Machine-learning estimates for real and hypothetical materials.

## C₁₆H₁₇NO (space group P2₁, No. 4), N/C site exchange, charge: 0
ML-r2SCAN meta-GGA results
energy to exchange two nearby atoms: 0.23 eV

## Nd₂ZnRhO₆ (space group P2₁/c, No. 14), Rh/Zn site exchange, charge: 0
ML-r2SCAN meta-GGA results
energy to exchange two nearby atoms: 0.60 eV